Estimates for ideal, clean interfaces

a film of Zn(0001) on α-silicon nitride-structured Si3N4(10−10) was studied in estimated r²SCAN+rVV10 (remark: this method failed its lab check), where its work of separation equals 1.68 J/m².

Within estimated r²SCAN+rVV10, P6/mmm NbB2(11-20) on Pbam Ti9Se2(100) is found to have a work of separation of 5.42 J/m².

Within estimated r²SCAN+rVV10, a tetragonal W5Si3(110)/fcc Pd(111) junction is found to have a work of separation of 4.83 J/m².

P21/c La2SiO5(010) on Fm-3m Rb2S(111) was studied in estimated r²SCAN+rVV10, where its work of separation equals 0.66 J/m².

a rock-salt LiI(100)/orthorhombic MoO3(100) junction was studied in estimated r²SCAN+rVV10, where its work of separation equals 0.25 J/m².

Im-3m Li(110) on Pm-3m TmAu(110) was studied in estimated r²SCAN+rVV10, where its work of separation equals 1.64 J/m².

a tetragonal TiAlN2(110) [rock salt (100)]/hexagonal NdGa2(10-12) junction was studied in estimated r²SCAN+rVV10, where its work of separation equals 1.62 J/m².

a fcc Au(100)/half-Heusler TmNiSb(100) junction was studied in estimated r²SCAN+rVV10 (remark: this method failed a lab check: work of separation), where its work of separation equals 2.39 J/m².

a cubic TaN(100)/B2 YAg(100) junction was studied in estimated r²SCAN+rVV10, where its work of separation equals 3.05 J/m².

a tetragonal Mo2B(001)/B2 ErMg(110) junction was studied in estimated r²SCAN+rVV10, where its work of separation equals 3.49 J/m².

a rhombohedral Ba3As2O8(01-12)/cubic ZnAl2O4(110) junction was studied in estimated r²SCAN+rVV10, where its work of separation equals 1.69 J/m².

a cubic YZn(111)/orthorhombic MgB4(100) junction was studied in estimated r²SCAN+rVV10 (remark: this method failed a lab check: work of separation), where its work of separation equals 2.67 J/m².

Im-3m W(111) on R-3m SnSb2Te4(0001) was studied in estimated r²SCAN+rVV10 (remark: this method failed a lab check: work of separation), where its work of separation equals 2.21 J/m².

Within estimated r²SCAN+rVV10, I4/mcm Mo2B(101) on Pnma Cr3C2(001) is found to have a work of separation of 5.09 J/m².

a trigonal Sm2O2S(0001)/orthorhombic OsP2(010) junction was studied in estimated r²SCAN+rVV10, where its work of separation equals 1.08 J/m².

Within estimated r²SCAN+rVV10, a tetragonal ZrAl3(001)/orthorhombic V3B4(001) junction is found to have a work of separation of 4.11 J/m².

Within estimated r²SCAN+rVV10, a B27-TiB(001)/β-Mo2N(001) junction is found to have a work of separation of 5.51 J/m².

P4/mbm Hf3Ge2(110) on P6/mmm NbB2(10-11) was studied in estimated r²SCAN+rVV10, where its work of separation equals 3.34 J/m².

a cubic RuAl(110)/hexagonal CdSe(0001)A junction was studied in estimated r²SCAN+rVV10 (remark: this method failed a lab check: work of separation), where its work of separation equals 1.48 J/m².

a cubic LaRu2(111)/tetragonal Mo5Si3(110) junction was studied in estimated r²SCAN+rVV10, where its work of separation equals 3.46 J/m².

Within estimated r²SCAN+rVV10, a C15 YNi2(100)/hcp Tl(0001) junction is found to have a work of separation of 1.91 J/m².

a rhombohedral Y2C(0001)/hexagonal CuS(0001) junction was studied in estimated r²SCAN+rVV10, where its work of separation equals 5.17 J/m².

Within estimated r²SCAN+rVV10, a hexagonal AuSn(10-11)/cubic LuPd(100) junction is found to have a work of separation of 3.07 J/m².

an α-Ti3SiC2(0001)/hexagonal ZnO(0001)B junction was studied in estimated r²SCAN+rVV10 (remark: this method failed a lab check: work of separation), where its work of separation equals 4.39 J/m².